Estimates for ideal, clean interfaces

surrogate r2SCAN+rVV10 gives a film of tungsten disilicide (110) [I4/mmm] on Bi4Te3(10-14) [R-3m] (remark: this method failed a lab check: work of separation) an ideal work of separation of 1.5 J/m². surrogate r2SCAN+rVV10 gives a film of Pm(0001) [P6_3/mmc] on ScRh3(111) [Pm-3m] an ideal work of separation of 3.54 J/m². surrogate r2SCAN+rVV10 gives Fm-3m MgS(100) on P4/mmm TlAlF4(001) an ideal work of separation of 0.27 J/m². surrogate r2SCAN+rVV10 predicts that a film of Nb3Al2C(110) [P4_132] on lanthanum(111) [Fm-3m] has an ideal work of separation of 3.03 J/m². surrogate r2SCAN+rVV10 predicts that a film of LaCu2(10-11) [P6/mmm] on lead bromide (001) [Pnma] (remark: this method failed a lab check: work of separation) has an ideal work of separation of 1.12 J/m². surrogate r2SCAN+rVV10 gives a film of Zr2InN(0001) [P6_3/mmc] on FeAl6(111) [Cmcm] an ideal work of separation of 3.62 J/m². surrogate r2SCAN+rVV10 gives a film of lanthanum oxysulfide (0001) [P-3m1] on thulium nitride (100) [Fm-3m] an ideal work of separation of 0.91 J/m². surrogate r2SCAN+rVV10 gives a film of dimolybdenum nitride (001) [I4_1/amd] on scandium trialuminide (111) [Pm-3m] an ideal work of separation of 2.92 J/m². surrogate r2SCAN+rVV10 gives a film of ferric oxide (0001) [R-3c] on zinc metatitanate (0001) [R-3] an ideal work of separation of 1.84 J/m². surrogate r2SCAN+rVV10 gives a film of TiRu(110) [Pm-3m] on tungsten(111) [Im-3m] an ideal work of separation of 4.49 J/m². surrogate r2SCAN+rVV10 predicts that a film of RbO(011) [Immm] on cesium auride (110) [Pm-3m] has an ideal work of separation of 0.25 J/m². surrogate r2SCAN+rVV10 gives I4/mmm NbPd3(112) on I4/mmm TiAl3(112) an ideal work of separation of 4.22 J/m². surrogate r2SCAN+rVV10 predicts that a film of ScRh3(100) [Pm-3m] on lanthanum aluminate (01-12) [R-3c] (remark: this method failed a lab check: work of separation) has an ideal work of separation of 1.52 J/m². surrogate r2SCAN+rVV10 gives a film of BiTi8O7(010) [Cmmm] on lanthanum oxyfluoride (100) [P4/nmm] (remark: this method failed a lab check: work of separation) an ideal work of separation of 1.07 J/m². surrogate r2SCAN+rVV10 predicts that a film of molybdenum mononitride (11-20) [P6_3mc] on HfIr3(111) [Pm-3m] has an ideal work of separation of 4.55 J/m². surrogate r2SCAN+rVV10 gives Cmcm BaPd(010) on Fm-3m ScSb(100) an ideal work of separation of 0.89 J/m². surrogate r2SCAN+rVV10 predicts that a film of neodymium diselenide (100) [P2_1/c] on gallium antimonide (100) [F-43m] has an ideal work of separation of 0.86 J/m². surrogate r2SCAN+rVV10 predicts that a film of PtIn2(110) [Fm-3m] on Ir2Si(001) [Pnma] has an ideal work of separation of 2.62 J/m². surrogate r2SCAN+rVV10 predicts that a film of BaMoO3(110) [Pm-3m] on sodium hydride (100) [Fm-3m] (remark: this method failed a lab check: work of separation) has an ideal work of separation of 0.98 J/m². surrogate r2SCAN+rVV10 predicts that a film of La3TaO7(110) [Cmcm] on Cu2CdSiSe4(010) [Pmn2_1] has an ideal work of separation of 0.82 J/m². surrogate r2SCAN+rVV10 predicts that a film of VTc(111) [Pm-3m] on YPt3(111) [Pm-3m] has an ideal work of separation of 3.92 J/m². surrogate r2SCAN+rVV10 predicts that a film of hafnium oxide (100) [Pca2_1] on AgYTe2(001) [P-42_1m] has an ideal work of separation of 0.75 J/m². surrogate r2SCAN+rVV10 predicts that a film of tungsten(100) [Im-3m] on NbAu2(10-11) [P6/mmm] has an ideal work of separation of 4.21 J/m². surrogate r2SCAN+rVV10 gives a film of LiTl(111) [Pm-3m] on TbZn(100) [Pm-3m] an ideal work of separation of 2.23 J/m². surrogate r2SCAN+rVV10 gives a film of InGaP2(112) [P-4m2] [zincblende (110)] on VFeSb(110) [F-43m] an ideal work of separation of 2.52 J/m². surrogate r2SCAN+rVV10 predicts that a film of vanadium monoboride (010) [Cmcm] on thallium bismuth sulfide (10-11) [R-3m] (remark: this method failed a lab check: work of separation) has an ideal work of separation of 2.34 J/m². surrogate r2SCAN+rVV10 gives P4mm PbTiO3(100) on P21/c NdS2(100) an ideal work of separation of 1.6 J/m². surrogate r2SCAN+rVV10 predicts that a film of gallium antimonide (100) [F-43m] on zinc metatitanate (0001) [R-3] has an ideal work of separation of 0.86 J/m². surrogate r2SCAN+rVV10 predicts that a film of NbIr3(100) [Pm-3m] on niobium phosphide (001) [I4_1md] has an ideal work of separation of 5.32 J/m². surrogate r2SCAN+rVV10 predicts that a film of hafnium monosilicide (001) [Pnma] on LaGa2(0001) [P6/mmm] has an ideal work of separation of 2.23 J/m². surrogate r2SCAN+rVV10 predicts that P42/n Zr3Ge(100) on Fm-3m CdF2(110) (remark: this method failed a lab check: work of separation) has an ideal work of separation of 3.16 J/m². surrogate r2SCAN+rVV10 gives a film of YGe3(010) [Cmcm] on HfIr3(111) [Pm-3m] an ideal work of separation of 3.97 J/m².